Calculated results with some random noise added

* monoclinic ZrO2 (P21/c), Zr vacancy beside a F_O substitution: approximate HSE06 (remark: the host may rearrange around F_O–v_Zr(0); F_O–v_Zr can rearrange into a lower defect; the host may rearrange around v_Zr(-1); v_Zr can rearrange into a lower defect) defect-pair binding energy for F_O(+1) + v_Zr(-1) → F_O–v_Zr(0) 1.05 eV